Machine-learning estimates, not calculations

According to surrogate HSE, Ga on Ti's site next to interstitial Fe in rutile TiO2 (P42/mnm) (remark: shallow levels aren't counted) has a (0/−) charge transition level above the VBM of 3.22 eV. At the ML-estimated HSE level, the O(C)–As(Si) complex in beta-SiC (remark: shallow levels aren't counted) shows a (2+/+) charge transition level above the VBM of 0.58 eV. At the ML-predicted HSE level, the Be(i)–O(N) complex in beta-Si3N4 (remark: shallow levels aren't counted) shows a (+/−) charge transition level above the VBM of 3.79 eV. According to estimated HSE, the Sc(Si)–Li(Si) complex in alpha-quartz SiO2 (remark: shallow levels aren't counted) has a (2−/3−) charge transition level above the VBM of 5.02 eV. At the ML-HSE level, the Ti(Zn)–Li(Zn) complex in zinc-blende ZnSe (remark: shallow levels aren't counted) shows a (+/0) charge transition level above the VBM of 1.35 eV. According to estimated HSE, Ge on Al's site next to interstitial Li in wurtzite AlN (P63mc) (remark: shallow levels aren't counted) has a (0/−) charge transition level above the VBM of 5.43 eV. At the ML-estimated HSE level, the Cl(P)–C(P) complex in 3C-GaP (remark: shallow levels aren't counted) shows a (+/0) charge transition level above the VBM of 1.67 eV. At the ML-HSE level, vanadium at an interstitial site complexed with B-site Lu in hexagonal BN (remark: shallow levels aren't counted) shows a (0/−) charge transition level above the VBM of 4.97 eV. According to ML-HSE, the N(i)–Y(Ga) complex in α-GaN (remark: shallow levels aren't counted) has a (2+/+) charge transition level above the VBM of 0.46 eV. According to ML-predicted HSE, B on La's site next to Mg on La's site in hexagonal La2O3 (P-3m1) (remark: shallow levels aren't counted) has a (+/−) charge transition level above the VBM of 1 eV. At the estimated HSE level, the V(Al)–Ti(Al) complex in cubic AlAs (remark: shallow levels aren't counted) shows a (−/2−) charge transition level above the VBM of 1.03 eV. At the ML-estimated HSE level, the H(i)–C(O) complex in rutile GeO2 (P42/mnm, no. 136) (remark: shallow levels aren't counted) shows a (0/−) charge transition level above the VBM of 2.03 eV. At the estimated HSE level, Sb on Ge's site next to interstitial N in diamond-cubic Ge (Fd-3m) (remark: shallow levels aren't counted) shows a (+/0) charge transition level above the VBM of 0.19 eV. At the ML-HSE level, the F(O)–B(Zr) complex in monoclinic ZrO2 (P21/c, no. 14) (remark: shallow levels aren't counted) shows a (+/0) charge transition level above the VBM of 0.77 eV. At the ML-predicted HSE level, the V(Al)–K(La) complex in rhombohedral AlLaO3 (remark: shallow levels aren't counted) shows a (−/2−) charge transition level above the VBM of 1.15 eV. At the ML-predicted HSE level, K on Mg's site next to Li on Mg's site in MgO (Fm-3m) (remark: shallow levels aren't counted) shows a (0/−) charge transition level above the VBM of 1.12 eV. According to ML-predicted HSE, the C(i)–Sb(C) complex in cubic diamond (C) (remark: shallow levels aren't counted) has a (2+/+) charge transition level above the VBM of 0.09 eV. According to surrogate HSE, the Y(Zr)–Ca(Zr) complex in ZrHfO4 (Pc, no. 7) (ordered alloy phase) (remark: shallow levels aren't counted) has a (0/−) charge transition level above the VBM of 0.93 eV. According to estimated HSE, the C(Zr)–Be(Zr) complex in ZrSiO4 (I41/amd, no. 141) (remark: shallow levels aren't counted) has a (−/2−) charge transition level above the VBM of 1.67 eV. According to surrogate HSE, the Mo(Al)–In(Al) complex in α-Al2O3 (remark: shallow levels aren't counted) has a (2−/3−) charge transition level above the VBM of 7.82 eV. At the surrogate HSE level, the Re(Ga)–Nb(Ga) complex in ZnGaInO4 (P2/m, no. 10) (ordered alloy phase) (remark: shallow levels aren't counted) shows a (2+/+) charge transition level above the VBM of 2.97 eV. According to ML-HSE, the Na(Ga)–Ga(As) complex in zinc-blende GaAs (remark: shallow levels aren't counted) has a (0/−) charge transition level above the VBM of 0.48 eV. At the surrogate HSE level, the N(Ge)–Au(Si) complex in zinc-blende SiGe (ordered alloy phase) (remark: shallow levels aren't counted) shows a (−/2−) charge transition level above the VBM of 0.97 eV. At the ML-predicted HSE level, the Fe(i)–Sn(Si) complex in Si-I (remark: shallow levels aren't counted) shows a (+/0) charge transition level above the VBM of 0.79 eV.